Neural-network predictions for real and hypothetical materials (not simulated directly)

compound	space group	case	functional	remark	result
Ga₀.₇La₀.₃O₁.₅/4H-SiC	-	-	ML-r²SCAN with hybrid band edges	a learned potential made the glass; this method failed a lab check	electron barrier -0.3 eV
YCo₂Cu	#225	-	ML-r²SCAN	-	shear modulus 30 GPa
KSb	P21/c	-	ML-r²SCAN+rVV10	-	mean electron mass 0.6 electron masses
crystalline Mo₃Ti on ZrO₂	-	-	ML-r²SCAN	a learned potential made the glass	unrelaxed work of separation 3.2 J/m²
Cu₆NbVTe₈	#111	tungsten on the niobium site (W_Nb)	ML-HSE06	further charges may be stable	transition level above valence band (+1/0) 0.9 eV
SiTa on ZrO₂, with 4.5 interfacial O atoms per nm²	-	-	ML-r²SCAN	a learned potential made the glass; this method failed a lab check	effective work function 4.1 eV
ordered Na₂LiSr₀.₅Ca₀.₅Cl₅	#15	-	ML-r²SCAN+rVV10	-	energy of formation -2.3 eV per atom
TaAs₂(100) on top of BaF₂(111)	-	-	ML-r²SCAN+rVV10 with HSE06 band edges	this method failed a lab check	electron barrier 2.9 eV